Approximate values from a learned model (not first-principles results).

ML-r²SCAN+rVV10 shifted to the HSE06 gap gives Dy4Si6Se18 (space group P21/c) an efficiency of an ideal solar cell 0.5 μm thick by direct absorption of 5.5 %. ML-r²SCAN+U shifted to the HSE06 gap predicts that UCs2Cl2Br4 (space group I4/mmm) has an efficiency of an ideal solar cell 0.5 μm thick by direct absorption of 0.5 %. ML-r²SCAN shifted to the HSE06 gap gives AcLi2CsAs2 (space group P-3m1) an efficiency of an ideal solar cell 0.5 μm thick by direct absorption of 23.0 %. ML-r²SCAN shifted to the HSE06 gap predicts that GaLuRb2Si4O12 (space group C2/c) has an efficiency of an ideal solar cell 0.5 μm thick by direct absorption of 0.0 %.